Machine-learning estimates, not calculations

Compound, Method, Remark, Work of separation [J/m²]
I4/mcm Mo2B(101) on I4/mmm NbPd3(101), estimated r2SCAN+rVV10, -, 5.38
hexagonal Sr(101̄0)/tetragonal CuGaTe₂(110) interface, estimated r2SCAN+rVV10, this method failed a lab check: work of separation, 1.46
W(110) [Im3̄m]/trigonal CaI₂(0001) interface, estimated r2SCAN+rVV10, this method failed a lab check: work of separation, 0.26
Cmce BaB2Se6(001) on F-43m ZnS(110), estimated r2SCAN+rVV10, -, 0.27
R-3m LiPb(10-11) on R-3c Fe2O3(0001), estimated r2SCAN+rVV10, this method failed a lab check: work of separation, 2.51
cubic LuPd(110)/cubic Ca₃SnO(110) interface, estimated r2SCAN+rVV10, this method failed a lab check: work of separation, 1.28
hexagonal NbSe₂(0001)/orthorhombic AlInN₂(100) [wurtzite (11-20)] interface, estimated r2SCAN+rVV10, this method failed a lab check: work of separation, 0.68
tetragonal AgAlSe₂(110)/tetragonal AgInS₂(110) interface, estimated r2SCAN+rVV10, -, 1.05
P63/mmc PtSb(10-10) on Fd-3m MgAl2O4(110), estimated r2SCAN+rVV10, this method failed a lab check: work of separation, 0.87
orthorhombic CaSnO₃(010)/orthorhombic LaScO₃(100) interface, estimated r2SCAN+rVV10, -, 1.46
Pnma LaYO3(001) on R-3m CuAlO2(01-12), estimated r2SCAN+rVV10, -, 1.68
hexagonal Hf(0001)/hexagonal Co(101̄1) interface, estimated r2SCAN+rVV10, -, 4.72
hexagonal AlTi₄N₃(0001)/rhombohedral RbHoSe₂(112̄0) interface, estimated r2SCAN+rVV10, this method failed a lab check: work of separation, 1.71
cubic NbIr₃(100)/tetragonal CuInS₂(101) interface, estimated r2SCAN+rVV10, this method failed a lab check: work of separation, 2.55
hexagonal BaNiO₃(112̄0)/tetragonal AgTaF₆(001) interface, estimated r2SCAN+rVV10, -, 0.98
C2/m NbSb2(10-1) on Pnnm Pd2B(110), estimated r2SCAN+rVV10, -, 1.67
trigonal AgScSe₂(101̄2)/orthorhombic ZnSiN₂(100) interface, estimated r2SCAN+rVV10, -, 0.97
Pm-3m BaNbO3(100) on Pm-3m LaPb3(110), estimated r2SCAN+rVV10, -, 1.51
rhombohedral MgCO₃(101̄4)/orthorhombic GeSe(100) interface, estimated r2SCAN+rVV10, -, 0.31
cubic Pd₃Sn(100)/tetragonal CoGa₃(001) interface, estimated r2SCAN+rVV10, -, 4
WSi-terminated W₅Si₃(110) (W5Si3 type)–Pd(111) interface, estimated r2SCAN+rVV10, "this method has passed no lab check, and failed one on pairs that react", 4.75
hexagonal Pd₂Ge(101̄0)/cubic CuCl(110) interface, estimated r2SCAN+rVV10, this method failed a lab check: work of separation, 1.01
Pm-3m MgAu(110) on Fm-3m CaF2(110), estimated r2SCAN+rVV10, this method failed a lab check: work of separation, 0.71
rhombohedral NaYS₂(0001)/rhombohedral MgAl₂Se₄(0001) interface, estimated r2SCAN+rVV10, -, 0.26